Estimated by a model fitted to DFT

crystal & method & remark & work of separation (WoS) [J m-2] \\
\hline
K(100) on top of PtSn(101̄0) & ML-r2SCAN+rVV10 & - & 1.23 \\
Cmcm ScGe(001) on Pnnm FeP2(010) & ML-r2SCAN+rVV10 & this method failed a lab check: work of separation & 2.1 \\
Ag(111) on top of MgCu₂(110) & ML-r2SCAN+rVV10 & - & 2.29 \\
I4/mmm TiAl3(112) on Pm-3m NbRh3(110) & ML-r2SCAN+rVV10 & - & 4.56 \\